Estimates, from a fitted model

Columns: ML-estimated volume per atom [Å³]; ML-estimated highest phonon frequency [cm-1]; ML-estimated bulk modulus [gigapascals]; ML-estimated formation enthalpy [eV/atom]
Al3H6NaO14Se2: 9.38, 2300, 60, -1.82
Al3Cs3F22V2: 15.71, 810, 19.4, -3.36
Br3GdO3: 22.1, 730, 31.9, -1.48
Al2Mo3Nd2O15: 13.80, 970, 87, -2.79
Cu2La2Ni5: 15.81, 260, 104, -0.28
Ca4N6NaTl3: 16.59, 660, 72, -0.43
CdSe0.91S0.09: 27.7, 260, 54, -0.73
ScP6O6: 16.72, 1000, 32.3, -1.91